Estimates from a network trained on simulations for materials that may not exist (not simulated directly):

With ML-r2SCAN+U and HSE06, we obtain for Na3CoC2O6Cl in Fd-3, cubic a high-frequency dielectric constant ε∞ of 2.46.

Calculations on SnTlRb3O2F4 in Aea2, orthorhombic with ML-r2SCAN yield a high-frequency dielectric constant ε∞ (r2SCAN) of 2.75.

Calculations on C15H21NO3 in P2_1, monoclinic with ML-HSE06 yield a high-frequency dielectric constant ε∞ of 2.55.

Calculations on YSc3O6 in R-3, rhombohedral with ML-PBE0 yield a high-frequency dielectric constant ε∞ of 3.74.

Calculations on HfCoO3 in R-3, rhombohedral with ML-HSE06 yield a high-frequency dielectric constant ε∞ of 4.27.

With ML-HSE06, we obtain for B2O3 in P2_12_12_1, orthorhombic a high-frequency dielectric constant ε∞ of 2.50.

Calculations on Ta2ZrO7 in Pnna, orthorhombic with ML-HSE06 yield a high-frequency dielectric constant ε∞ of 4.50.

Calculations on V2CaO5 in Cmcm, orthorhombic with ML-r2SCAN+U and HSE06 yield a high-frequency dielectric constant ε∞ of 3.42.

Calculations on MgCu2GeTe4 in I-42m, tetragonal with ML-r2SCAN yield a high-frequency dielectric constant ε∞ (r2SCAN) of 12.2.

Calculations on PtCs4Te2Cl2 in Cmmm, orthorhombic with ML-r2SCAN yield a high-frequency dielectric constant ε∞ (r2SCAN) of 4.41.

Calculations on PtHgCuO4 in Imma, orthorhombic with ML-HSE06, on the structure from r2SCAN yield an ion-clamped dielectric constant from the HSE06 hybrid functional of 6.08.

Calculations on GaO2H in R3m, rhombohedral with ML-r2SCAN yield a high-frequency dielectric constant ε∞ of 3.23.

With ML-r2SCAN, we obtain for Li5AsO5 in C2/m, monoclinic a high-frequency dielectric constant ε∞ (r2SCAN) of 3.15.

Calculations on AgBr in P6_3mc, hexagonal with ML-r2SCAN yield a high-frequency dielectric constant ε∞ of 4.10.

With ML-r2SCAN, we obtain for ZrHf3Ba2Ge4O18 in Pc, monoclinic a high-frequency dielectric constant ε∞ of 3.55.

With ML-HSE06, we obtain for Hf2Ca3O7 in Cmcm, orthorhombic a high-frequency dielectric constant ε∞ of 3.68.

With ML-r2SCAN, we obtain for Cs2N4O3 in Pmc2_1, orthorhombic a high-frequency dielectric constant ε∞ (r2SCAN) of 2.54.

Calculations on Ca8Al8AsO8N7 in P1 with ML-r2SCAN yield a high-frequency dielectric constant ε∞ (r2SCAN) of 4.10.

Calculations on KRbSiTe3 in P-1, triclinic with ML-HSE06 yield a high-frequency dielectric constant ε∞ of 4.60.

With ML-r2SCAN, we obtain for Sc2Gd2BaO7 in P4_2/mnm, tetragonal a high-frequency dielectric constant ε∞ of 4.37.

Calculations on alpha-ZrS2O8 with ML-HSE06 yield a high-frequency dielectric constant ε∞ of 2.98.

Calculations on AgAsF6 in R-3 with ML-r2SCAN yield a high-frequency dielectric constant ε∞ of 2.24.

Calculations on V6Ca2BaO18 in P2_1/c, monoclinic with ML-HSE06, on the structure from r2SCAN+U yield a high-frequency dielectric constant ε∞ of 3.52.

Calculations on Ga2InSe4 in P4/nnc, tetragonal with ML-HSE06 yield a high-frequency dielectric constant ε∞ of 7.18.

Calculations on Bi2MgO6 in P-31m with ML-r2SCAN yield a high-frequency dielectric constant ε∞ of 5.13.

Calculations on PaBaCsO4 in I4mm, tetragonal with ML-HSE06 yield a high-frequency dielectric constant ε∞ of 3.52.

With ML-HSE06, we obtain for FrCe(SO4)2 in P-3 a high-frequency dielectric constant ε∞ of 2.49.

Calculations on Sn2NaBa2RbP2O12 in Cm, monoclinic with ML-r2SCAN yield a high-frequency dielectric constant ε∞ (r2SCAN) of 3.02.

With ML-r2SCAN, we obtain for CaV2O21As6 in C2/m, monoclinic a high-frequency dielectric constant ε∞ (r2SCAN) of 3.69.

Calculations on Ir2Sn3Se3 in P2_1/c, monoclinic with ML-r2SCAN and r2SCAN+rVV10 yield a high-frequency dielectric constant ε∞ of 15.0.

With ML-HSE06, we obtain for SnRb2Cl6 in Pbcn, orthorhombic a high-frequency dielectric constant ε∞ of 2.72.

Calculations on V3Ni2AgCa2O12 in P2_1/c, monoclinic with ML-r2SCAN yield a high-frequency dielectric constant ε∞ (r2SCAN) of 4.52.